Estimates from a network trained on simulations for known or invented materials:

[ML-r2SCAN0] rhombohedral scandium gallium oxide (Sc₃GaO₆) in R3̄, rhombohedral: ε∞ = 3.67
[ML-r2SCAN+rVV10] P6/mmm TiB2(0001) on Imma Zn2SnO4(101) [spinel (111)] (remark: this method failed a lab check): ideal work of separation (W_sep) = 3.53 J/m^2
[ML-DFT (r2SCAN)] UInCo in Imma: predicted band-gap energy = 0.00 eV
[ML-DFT (r2SCAN)] rhombohedral Al₂HNaO₄ in R3̄m, rhombohedral: ε∞ = 2.83